Machine-learned estimates follow: all values approximate what the named method would give, and none is a calculation or measurement. Some random noise has been added.

Method: estimated r2SCAN; property: interfacial segregation energy; structure: an interface between TiAl2 and Si(111) containing the Fe interstitial (remark: an idealized interface); value: -2.17 eV.
Density functional theory with estimated HSE06 puts the pair binding strength (energy by which the neutral pair lies below its separate neutral constituents) for substitutional Ca and Na occupying one Ge site side by side in germanium at 2.7 eV.
Evaluating the association energy (energy released on pairing, with all species neutral) for an extra W atom between lattice sites in the first coordination shell of a single Cu atom replacing Si in SiGe, ordered as zinc blende (the real alloy is random) with estimated HSE06 gives about 1.8 eV.
The segregation energy (negative when the best interface site is more stable than a site inside the semiconductor) obtained with estimated r2SCAN for an interface between amorphous Ta0.6Si0.4O2.3 and Si(001) containing one Ni atom in an interstitial position (remark: an idealized interface; a learned potential made the glass) is about -0.2 eV.
For the binding energy (separated minus paired, all defects neutral) of As occupying one O site in the first coordination shell of Se substituting for O in α-Al2O3, estimated HSE06 yields 1.3 eV.
The estimated HSE06 functional places the defect-defect binding energy for a complex of Cd on the B sublattice and the Na interstitial at nearest-neighbour separation in cubic BN (remark: all defects neutral) at about 4.9 eV.
